Please note that all values here are machine-learned estimates of the indicated method's results, not actual calculations or measurements. Some random noise has been added.

ML-estimated DFT-HSE06 pairing energy (neutral defects, energy released on pairing) for a defect pair of Sc at the Ge position and La at the Ge position in zinc blende SiGe (F-43m, chemically ordered alloy): about 1.19 eV.
According to ML-estimated DFT-HSE06, the incremental interstitial binding energy for the Ag_i defect bound to a vacancy with three N on neighbouring lattice sites in Si (remark: all defects neutral) equals about 3.2 eV.
ML-estimated DFT-HSE06 puts the neutral-interstitial binding energy for Nb at an interstitial site trapped by a vacant site bordered by two Mg in substitutional positions in diamond-cubic germanium at about 2.2 eV.
For the complex formed when an extra Cr atom between lattice sites joins the dopant-decorated vacancy B2V in α-germanium (remark: all defects neutral), ML-estimated DFT-HSE06 gives the binding energy of the added interstitial as 3.8 eV.
The entry for a single B2P2V defect in diamond cubic Si (No. 227) (remark: all defects neutral) records the ML-estimated DFT-HSE06 total vacancy-dopant binding energy as 5.0 eV.
The ML-estimated DFT-HSE06 prediction for the interstitial trapping energy of a vacancy decorated with three Te on adjacent substitutional sites in α-germanium after capturing an interstitial Mo atom (remark: all defects neutral) is 1.6 eV.
The binding energy (positive if they attract) (between neutral defects) for a gold atom occupying a silicon lattice site complexed with iron at an interstitial site in zinc-blende Si₀.₅Ge₀.₅ (ordered arrangement of the alloy atoms), according to ML-estimated DFT-HSE06, is about 1.4 eV.
Within the ML-estimated DFT-HSE06 approximation, the E$_{bind}$ (positive = bound) for neutral defects for the complex formed by tin replacing silicon and interstitial copper in zinc-blende Si$_{0.5}$Ge$_{0.5}$ (compositionally ordered alloy) takes the value 0.1 eV.
Within ML-estimated DFT-HSE06, the E_bind (neutral pair from neutral constituents, positive if bound) for the Pd_Ge-Sn_Si associate in zincblende GeSi (atomically ordered alloy) comes to about 0.09 eV.
This section concerns a nearest-neighbor B_i–Br_Si pair in diamond cubic silicon (Fd-3m), whose complex binding energy (neutral pair from neutral constituents, isolated defects minus complex) in ML-estimated DFT-HSE06 is 3.7 eV.
